Machine-learning estimates, not calculations

orthorhombic Cu3Sn(100)/tetragonal SnO2(101) junction; ML-predicted r2SCAN+rVV10 (remark: this method failed a lab check: work of separation); separation work 1.67 J/m^2
orthorhombic V2C(110)/hexagonal Hf(10-10) junction; ML-predicted r2SCAN+rVV10; separation work 4.67 J/m^2
monoclinic TaSe3(10-2)/cubic Co(100) junction; ML-predicted r2SCAN+rVV10; separation work 2.08 J/m^2
hexagonal WC(10-10)/trigonal Ta2C(01-11) junction; ML-predicted r2SCAN+rVV10; separation work 4.69 J/m^2